# Properties predicted by machine learning for possibly hypothetical materials (not first-principles results)

Cs2Al(NO3)5 (P3121) was studied in ML-GW (G0W0 from r²SCAN), where its predicted band-gap energy equals 7.54 eV.

ScF3 (Cmcm) was studied in ML-hybrid DFT (HSE06), where its predicted band-gap energy equals 8.72 eV.